amorphous Hf–B–O (31.1 at.% Hf, 2.7 at.% B and 66.2 at.% O)
functional: ML-r2SCAN+rVV10
remark: a learned potential made the glass
dens.: 9.1 g/cm3

Cr₂AlC(0001) on a Bi₂Te₂Se(0001) substrate
functional: ML-r2SCAN+rVV10
remark: this method failed a lab check
ideal work of separation (W_sep): 2.1 J m-2

La₂Zn₃In₆Ir₂Rh₃ [Pmn2₁]
functional: ML-DFT-r2SCAN
Drude plasma energy ħΩ_p: 3.3 eV

Sr₂Sc₇BiSb₆ [Pm]
functional: ML-r2SCAN+rVV10
shear modulus G: 36 GPa

In0.75Al0.25As0.8125P0.1875/In0.3125Al0.6875Sb on GaSb(001)
functional: ML-HSE06 + spin-orbit coupling
remark: this method failed a lab check
valence band offset Ev(In₀.₇₅Al₀.₂₅As₀.₈₁₂₅P₀.₁₈₇₅) − Ev(In₀.₃₁₂₅Al₀.₆₈₇₅Sb): -0.5 eV

PdZn₄ [Cmmm]
functional: ML-DFT-r2SCAN
Drude plasma energy ħΩ_p: 7.5 eV

Zr₂Ti₂TeSeO₆ [P4₂/nnm]
functional: ML-r2SCAN+rVV10
shear modulus G: 44 GPa

I4/mmm Ba4As2O(101) on R-3m KSmS2(0001), fit 4
functional: ML-r2SCAN+rVV10
remark: this method failed a lab check
ideal work of separation (W_sep): 0.9 J m-2

interface of ZnTe₀.₆₈₇₅Se₀.₃₁₂₅ with Hg₀.₃₇₅Zn₀.₂₅Cd₀.₃₇₅S₀.₇₅Te₀.₂₅ (substrate: GaSb(110))
functional: ML-HSE06 + spin-orbit coupling
remark: this method failed a lab check
conduction band offset Ec(Hg₀.₃₇₅Zn₀.₂₅Cd₀.₃₇₅S₀.₇₅Te₀.₂₅) − Ec(ZnSe₀.₃₁₂₅Te₀.₆₈₇₅): -1.1 eV

Ba₂Rh₂Cu [Cm]
functional: ML-DFT-r2SCAN
Drude plasma energy ħΩ_p: 2.5 eV

As(011̄2)/phosphorene monolayer contact
functional: ML-r2SCAN+rVV10 with HSE06 band edges
remark: this method failed a lab check
n-type Schottky barrier: 0.6 eV

Bi(011̄2)/BiOBr monolayer contact
functional: ML-r2SCAN+rVV10 with HSE06 band edges
remark: this method failed a lab check
n-type Schottky barrier: -0.3 eV

Sc₂SiN₂ [P4/nmm]
functional: ML-DFT-r2SCAN
mean linear CTE at 300 K: 8 10⁻⁶/K

Sn₂MnGeSe₄ [Pmn2₁]
functional: ML-r2SCAN+rVV10
hole eff. mass: 0.5 m_0

interface of Ga₀.₈₁₂₅In₀.₁₈₇₅N with Ga₀.₈₁₂₅Al₀.₁₈₇₅N (substrate: In₀.₁₈₇₅Ga₀.₈₁₂₅N(0001))
functional: ML-HSE06 + spin-orbit coupling
remark: this method failed a lab check
valence band offset Ev(In₀.₁₈₇₅Ga₀.₈₁₂₅N) − Ev(Al₀.₁₈₇₅Ga₀.₈₁₂₅N): 0.2 eV

Y₂MnO₅ [I4/m], (100) face
functional: ML-DFT-r2SCAN
surface energy per unit area: 1.2 J m-2